# Learned estimates of DFT results for known or invented materials

With ML-r²SCAN+rVV10, we obtain for WScSb (Pnma) a bulk elastic modulus of 135 GPa.
Calculations on an Au₃Cu contact on CdS (101̄0) with ML-r²SCAN yield an interfacial energy of 0.7 J/m^2.
Calculations on the Al₀.₁₂₅Ga₀.₈₇₅Sb/In₀.₄₃₇₅Al₀.₅Ga₀.₀₆₂₅As₀.₆₈₇₅P₀.₃₁₂₅ heterojunction, (001) orientation, at the in-plane lattice constant of In₀.₃₇₅Al₀.₆₂₅As with ML-HSE06 with spin–orbit coupling (remark: this method failed a lab check) yield a band offset VBM(Al₀.₁₂₅Ga₀.₈₇₅Sb) − VBM(In₀.₄₃₇₅Al₀.₅Ga₀.₀₆₂₅As₀.₆₈₇₅P₀.₃₁₂₅) of 1.3 eV.
With ML-r²SCAN and r²SCAN+rVV10, we obtain for SnMg₅GeAs₆ (Pc) a static dielectric constant κ of 12.
With ML-r²SCAN+rVV10, we obtain for cubic SrF₂ (110) on top of cubic In₂O₃ (110) (remark: this method failed a lab check) a work of separation of 1.3 J/m^2.
With ML-r²SCAN+rVV10, we obtain for HgLiAsS₃ (R3̄m) a shear elastic modulus of 18 GPa.
Calculations on La2Hf2Nb2Pt3Au (P-4m2) with ML-r²SCAN yield an estimated band-gap energy of 0.0 eV.
With ML-r²SCAN, we obtain for Ag₈Sr₃BaF₁₆ (Fm3̄m) a me* of 0.5 m_0.
With ML-r²SCAN+U, with HSE06's ε∞, we obtain for ThLa₃O₅N (P2₁/m) a static dielectric constant κ of 29.
Calculations on a-Ge₂₂.₁Al₁₁La₂.₅O₆₄.₄ with an ML model of a learned potential yield a density (d) of 3.5 g cm⁻³.
Calculations on GaNaCl₄ (P2₁/c) with ML-r²SCAN yield an optical dielectric constant calculated with r2SCAN of 2.5.
With ML-r²SCAN+rVV10 with HSE06 band edges, we obtain for the interface between Bi (0001) and BaO (001) an n-SBH of 1.9 eV.
With ML-r²SCAN, we obtain for the PtTiGe(211) surface (Pnma) a work function Φ of 4.5 eV.
Calculations on 1L WSSe (Se side down) supported on NiSi₂ (110) with ML-r²SCAN+rVV10 yield an unrelaxed work of adhesion of 0.4 J/m^2.
Calculations on Co on amorphous SiO2 with ML-r²SCAN (remark: a learned potential made the glass; this method failed a lab check) yield a metal gate effective work function of 4.2 eV.
With ML-r²SCAN, we obtain for BaZn₂B₂O₆ (P1̄) a me* of 0.5 m_0.
Calculations on AgGa₆Ta₄SbO₁₅ (R3̄) with ML-r²SCAN yield a shear elastic modulus of 31 GPa.
Calculations on Pd₃Ca₂Sb₂ (C2/m) with ML-r²SCAN yield a bulk elastic modulus of 74 GPa.
With ML-r²SCAN, we obtain for SiO₂/HfO₂ (amorphous, oxide dipole layer with Tm/W = 50/50) (remark: a learned potential made the glass; this method failed a lab check; the HfO2 is largely crystalline) a Vt shift of -0.12 V.
With ML-r²SCAN+rVV10, we obtain for apatite Ca₅P₃O₁₂F (0001) on top of cubic SrSe (100) (remark: this method failed a lab check) a work of separation of 0.6 J/m^2.
With ML-r²SCAN, we obtain for the (20-1) surface of Ba2Ca2Ni3C5 (C2/m) a work function Φ of 2.5 eV.
Calculations on monolayer GaS on Cu3Au(111) with ML-r²SCAN+rVV10 yield an unrelaxed work of adhesion of 0.5 J/m^2.
With ML-r²SCAN, we obtain for the BiBaO₂Br(010) surface (Cmcm) (from the bulk band edges) an ionization potential (IP) of 6.2 eV.
With ML-r²SCAN on a learned potential's paths, we obtain for V_Bi migration in Bi₂Si₂O₇ (P1̄) (ion charge: 3, path: the easiest) a diffusion barrier of 2.2 eV.